Neural-network predictions for possibly hypothetical materials

Q: What does ML-r2SCAN with HSE06 band edges give for the V_Se defect in RbAgHfSe3 (space group Cmcm) (growth conditions giving the lowest defect formation energy) (remark: further charges may be stable)?
A: The defect formation energy at mid-gap is 1.63 eV.

Q: What does ML-r2SCAN+rVV10 give for Fd-3m YPt2(110) on Ia-3 Gd2O3(110) (remark: this method failed a lab check)?
A: The W_sep is 2.06 J m⁻².

Q: What does ML-r2SCAN+rVV10 with HSE06 band edges give for Au on S's site in KDyS2 (space group R-3m) (in the growth that favours it most) (remark: further charges may be stable)?
A: The defect formation energy at mid-gap is 1.79 eV.

Q: What does ML-r2SCAN+rVV10 give for BaGeSeS (space group Pmc21)?
A: The κL (avg., isotopically pure, 300 K, r2SCAN-BTE) is 1.67 W m-1 K-1.

Task: estimate the ML-r2SCAN+rVV10 result for a CoSi2(110) contact to monolayer arsenene.
Answer: ideal work of separation (unrelaxed) 1.34 J m⁻²

Q: What does ML-DFT (r2SCAN) give for Ga3Fe5O12 (space group R3) (temperature: 300)?
A: The κL (avg., isotopically pure, 300 K, r2SCAN-BTE) is 7.8 W m-1 K-1.

Task: estimate the ML-DFT (r2SCAN) result for BaCaScAl4Pt3 (space group R-3m).
Answer: formation enthalpy -0.95 eV per atom

Task: estimate the ML-r2SCAN with HSE06's shift result for amorphous ZrScON (28.7 at.% Zr, 7.6 at.% Sc, 53.5 at.% O and 10.2 at.% N) (remark: a learned potential made the glass; this method failed a lab check).
Answer: predicted Tauc optical gap 3.77 eV

Task: estimate the ML-DFT (r2SCAN) result for the (100) surface of AsO (space group P41212).
Answer: surface formation energy 0.12 J m⁻²

Q: What does ML-DFT (r2SCAN) give for Ba6Hf4Bi4Rh (space group P3m1)?
A: The formation enthalpy is -0.61 eV per atom.

Q: What does ML-r2SCAN+rVV10 give for the YCuO2(11-20)/GeSb2Te4(0001) interface (remark: this method failed a lab check)?
A: The W_sep is 0.47 J m⁻².

Q: What does ML-HSE06 + SOC give for In0.1875Al0.6875Ga0.125As0.5Sb0.5/Si0.875Sn0.125 on Si0.6875Ge0.3125(001) (remark: this method failed a lab check)?
A: The valence band offset of the first layer with respect to the second layer is 0.34 eV.

Task: estimate the ML-r2SCAN+rVV10 result for the Ir(001)/ZrO2-terminated cubic perovskite-type BaZrO3(001) interface (remark: this method failed a lab check).
Answer: W_sep 1.81 J m⁻²

Task: estimate the ML-HSE06 + SOC result for In0.625Ga0.375As0.6875P0.3125/Zn0.6875Mg0.3125Se on Zn0.6875Mg0.3125Se(001) (remark: this method failed a lab check).
Answer: conduction band offset of the second layer with respect to the first layer 0.56 eV

Q: What does ML-DFT (r2SCAN) give for W6Mo2Cr (space group Fmmm)?
A: The shear modulus G is 150 GPa.

Task: estimate the ML-DFT (r2SCAN) result for a-ZrO2 with a crystalline Ni3Ru overlayer (remark: a learned potential made the glass).
Answer: work of separation W_sep without relaxation 1.61 J m⁻²

Q: What does ML-r2SCAN+rVV10 with HSE06 band edges give for rhombohedral Ga2O3(10-11)/ScTaO4(010)?
A: The valence band offset of the film with respect to the substrate is -0.19 eV.

Q: What does ML-HSE06 on a learned potential's paths give for Sr vacancy hopping in Sr16ZrTi3N16 (space group P-1) (ion charge: 1, path: the easiest)?
A: The activation energy for migration is 1.05 eV.

Q: What does ML-r2SCAN+rVV10 give for a (110)-oriented surface of Ca6BrCl10F (space group Ima2)?
A: The ionisation energy is 7.40 eV.

Task: estimate the ML model of the study of adsorption in HSE06+D4 (starting from r2SCAN's structures) result for a (10-12)-oriented surface of AuYO2 (space group P63/mmc).
Answer: H2O adsorption energy (HSE06+D4) -1.22 eV

Q: What does ML-DFT (r2SCAN) give for YGaO3 (space group Pnma)?
A: The electron effective mass is 0.44 m0.

Task: estimate the ML-DFT (r2SCAN) result for the neutral V_N defect in TiHf2N2 (space group R-3m) (N-rich chemical potentials).
Answer: formation energy 3.96 eV

Task: estimate the ML-hybrid DFT (HSE06) result for Sb on Sn's site in ZnSnO3 (space group R-3) (remark: further charges may be stable).
Answer: (1+/0) donor level above the valence band 3.37 eV

Task: estimate the ML-r2SCAN+rVV10 result for amorphous germanium bismuth titanium oxide (Bi/(Ge+Bi+Ti) = 0.21, Ti/(Ge+Bi+Ti) = 0.14) (remark: a learned potential made the glass).
Answer: material density 4.95 g/cm^3